At 300 K, AuNiHf has an ML-estimated heat conductivity of 12 W/(m K).
At 300 K, Co12Ca2Sb7 [No. 174] has an ML-estimated heat conductivity of 2.1 W/(m K).